Estimated by a model fitted to DFT

Q: What does surrogate r²SCAN+rVV10 give for the R-3 Mo₃Te₄ (10-11)/P6₃/mmc Os (0001) interface?
A: The interface separation energy is 1.96 J m⁻².

Q: What does surrogate r²SCAN+rVV10 give for the R-3m PdCoO₂ (01-15)/P6₃mc ZnO (10-10) interface (remark: this method failed a lab check: work of separation)?
A: The interface separation energy is 1.61 J m⁻².

Q: What does surrogate r²SCAN+rVV10 give for the Cmce LaOS (110)/Fd-3m Ge (111) interface?
A: The interface separation energy is 0.96 J m⁻².

Q: What does surrogate r²SCAN+rVV10 give for the Pmmn RuB₂ (001)/Pnma BiCuS₂ (001) interface (remark: this method failed a lab check: work of separation)?
A: The interface separation energy is 1.94 J m⁻².

Q: What does surrogate r²SCAN+rVV10 give for Im-3m Li(110) on R-3m Pt2Te3(0001)?
A: The interface separation energy is 1.5 J m⁻².

Task: estimate the surrogate r²SCAN+rVV10 result for the Pm-3m TbZn (100)/P6₂22 NbGe₂ (0001) interface.
Answer: interface separation energy 3.24 J m⁻²

Task: estimate the surrogate r²SCAN+rVV10 result for the I4/mmm Rb₂HgO₂ (101)/I4/m CsAgO (110) interface.
Answer: interface separation energy 0.46 J m⁻²

Q: What does surrogate r²SCAN+rVV10 give for the Cmcm ZrSi₂ (010)/I4₁/a SrMoO₄ (112) interface (remark: this method failed a lab check: work of separation)?
A: The interface separation energy is 1.82 J m⁻².

Task: estimate the surrogate r²SCAN+rVV10 result for the Fm-3m Ni (110)/P6₃mc CdSe (11-20) interface (remark: this method failed a lab check: work of separation).
Answer: interface separation energy 1.95 J m⁻²

Q: What does surrogate r²SCAN+rVV10 give for the F-43m InAs (100)/F-43m ZnTe (100) interface?
A: The interface separation energy is 2.24 J m⁻².

Q: What does surrogate r²SCAN+rVV10 give for the I4/mcm Ta₅Si₃ (101)/Cmcm ZrSi (001) interface?
A: The interface separation energy is 4.43 J m⁻².

Task: estimate the surrogate r²SCAN+rVV10 result for the Pm-3m LaPb₃ (110)/Fd-3m Si (110) interface (remark: this method failed a lab check: work of separation).
Answer: interface separation energy 1.85 J m⁻²

Task: estimate the surrogate r²SCAN+rVV10 result for the P6₃/mmc Tc (10-11)/Fm-3m YSe (100) interface.
Answer: interface separation energy 2.27 J m⁻²

Task: estimate the surrogate r²SCAN+rVV10 result for the Fm-3m HoTe (100)/P-6m2 WN (10-12) interface.
Answer: interface separation energy 2.33 J m⁻²

Task: estimate the surrogate r²SCAN+rVV10 result for the Fm-3m HfN (100)/P2₁/m NbSe₃ (10-1) interface.
Answer: interface separation energy 1.34 J m⁻²

Q: What does surrogate r²SCAN+rVV10 give for the P4/mmm SrNb₄O₆ (001)/Fm-3m NbN (100) interface?
A: The interface separation energy is 1.29 J m⁻².

Q: What does surrogate r²SCAN+rVV10 give for I4/mmm In(110) on Pna21 MgSiN2(100) (remark: this method failed a lab check: work of separation)?
A: The interface separation energy is 1.14 J m⁻².

Task: estimate the surrogate r²SCAN+rVV10 result for the Pm-3m HfIr₃ (110)/Fm-3m Rb₂Se (110) interface (remark: this method failed a lab check: work of separation).
Answer: interface separation energy 1.4 J m⁻²

Q: What does surrogate r²SCAN+rVV10 give for the RuAl (110)–VN (001) (rock salt structure) interface (remark: this method has passed no lab check, and failed one on pairs that react)?
A: The work of interfacial separation per unit area is 2.52 J m⁻².

Task: estimate the surrogate r²SCAN+rVV10 result for the Pm-3m TmIn₃ (100)/P6₃mc Ru₇B₃ (10-10) interface.
Answer: interface separation energy 3.58 J m⁻²

Task: estimate the surrogate r²SCAN+rVV10 result for Fm-3m BaS(100) on Pnma MgB4(101).
Answer: interface separation energy 1.41 J m⁻²

Task: estimate the surrogate r²SCAN+rVV10 result for the P6₃/mmc Ti₃AlC₂ (0001)/P6/mmm YbSi₂ (11-20) interface.
Answer: interface separation energy 3.15 J m⁻²

Q: What does surrogate r²SCAN+rVV10 give for the Cmce CoGe₂ (111)/Fm-3m Ca (110) interface?
A: The interface separation energy is 2.38 J m⁻².

Q: What does surrogate r²SCAN+rVV10 give for the Cmcm HfGe₂ (010)/R3m GeTe (11-20) interface (remark: this method failed a lab check: work of separation)?
A: The interface separation energy is 1.44 J m⁻².

Q: What does surrogate r²SCAN+rVV10 give for the Fm-3m Pt (111)/I-42d CuGaS₂ (103) interface (remark: this method failed a lab check: work of separation)?
A: The interface separation energy is 2.03 J m⁻².

Q: What does surrogate r²SCAN+rVV10 give for the P6/mmm HfB₂ (0001)/Pm-3m NdZn (111) interface?
A: The interface separation energy is 4.54 J m⁻².

Task: estimate the surrogate r²SCAN+rVV10 result for the Fm-3m Th (110)/Pn-3m Cu₂O (110) interface (remark: this method failed a lab check: work of separation).
Answer: interface separation energy 3.63 J m⁻²

Q: What does surrogate r²SCAN+rVV10 give for I4/mcm Ni2B(110) on P-3m1 TiSe2(0001)?
A: The interface separation energy is 1.72 J m⁻².

Task: estimate the surrogate r²SCAN+rVV10 result for the Pbam Ru₅Si₃ (110)/I-42d ZnGeAs₂ (110) interface (remark: this method failed a lab check: work of separation).
Answer: interface separation energy 2.61 J m⁻²

Task: estimate the surrogate r²SCAN+rVV10 result for the P-62m Pd₂Si (0001)/I4/m Nb₂₁S₈ (100) interface.
Answer: interface separation energy 2.93 J m⁻²

Q: What does surrogate r²SCAN+rVV10 give for the Fm-3m ThP (100)/Pnma LaAsTe (100) interface (remark: this method failed a lab check: work of separation)?
A: The interface separation energy is 0.94 J m⁻².

Task: estimate the surrogate r²SCAN+rVV10 result for the P4/mmm TiAl (001)/P4mm BaTiO₃ (100) interface (remark: this method failed a lab check: work of separation).
Answer: interface separation energy 4.09 J m⁻²